Values estimated by a neural network for known or invented materials (not first-principles results)

ML-DFT-r2SCAN predicts that Na2 O7 P2 Pd1 (space group No. 15) has an average electron effective mass of 5.6 m_e.

ML-r²SCAN+rVV10 predicts that I6 Li1 Th1 (space group No. 5) has an average electron effective mass of 3.3 m_e.

ML-r²SCAN+U gives manganese(II) metasilicate (MnSiO3) (space group No. 60) an average electron effective mass of 0.46 m_e.

ML-r²SCAN+rVV10 predicts that Cs6Rb4In10As10O5 (space group P63) has an average electron effective mass of 0.194 m_e.

ML-DFT-r2SCAN gives Al1 B2 Be1 F1 O6 Sr1 (space group No. 146) an average electron effective mass of 0.55 m_e.

ML-DFT-r2SCAN gives B1 Be2 F1 O3 (space group No. 167) an average electron effective mass of 0.62 m_e.

ML-r²SCAN+rVV10 gives K3I2Br (space group Immm) an average electron effective mass of 0.36 m_e.

ML-r²SCAN+rVV10 predicts that C3H9ClN2O2 (space group No. 4) has an average electron effective mass of 4.7 m_e.

ML-r²SCAN+U predicts that Ni2 O8 Pd3 (space group No. 12) has an average electron effective mass of 1.45 m_e.

ML-r²SCAN+rVV10 predicts that Ca5 Pb1 Rb4 Se14 U2 (space group No. 1) has an average electron effective mass of 12.8 m_e.

ML-r²SCAN+rVV10 gives C7H7ClN2O3 (space group C2/c) an average electron effective mass of 6.1 m_e.

ML-r²SCAN+rVV10 gives Ca2 Cl7 Cs1 Rb2 (space group No. 139) an average electron effective mass of 0.47 m_e.

ML-r²SCAN+rVV10 gives KAlBr4 (space group R3c) an average electron effective mass of 0.39 m_e.

ML-r²SCAN+rVV10 predicts that C13H16Os2N4O (space group No. 2) has an average electron effective mass of 6.6 m_e.

ML-r²SCAN+rVV10 predicts that At5 Cs1 In4 (space group No. 71) has an average electron effective mass of 0.30 m_e.

ML-r²SCAN+rVV10 predicts that Cs2TcCl5F (space group I4mm) has an average electron effective mass of 17.7 m_e.

ML-r²SCAN+rVV10 predicts that Bi2 Mn1 Se9 Ta2 (space group No. 5) has an average electron effective mass of 0.81 m_e.

ML-r²SCAN+rVV10 gives CsMgBi3TeSe5 (space group P1) an average electron effective mass of 0.28 m_e.

ML-r²SCAN+rVV10 predicts that Bi1 Ge1 N1 O5 (space group No. 8) has an average electron effective mass of 2.63 m_e.

ML-r²SCAN+rVV10 predicts that B17 F1 H17 Si2 (space group No. 2) has an average electron effective mass of 4.6 m_e.

ML-r²SCAN+rVV10 predicts that Br6 Cs2 Na1 Y1 (space group No. 225) has an average electron effective mass of 1.82 m_e.

ML-DFT-r2SCAN predicts that Ba1 Cd5 F22 Sb2 (space group No. 69) has an average electron effective mass of 0.57 m_e.

ML-r²SCAN+rVV10 predicts that Na6Li3Ag3Te2Se4 (space group P1) has an average electron effective mass of 0.219 m_e.

ML-r²SCAN+rVV10 gives Sr3ZrSe5 (space group P-4m2) an average electron effective mass of 0.57 m_e.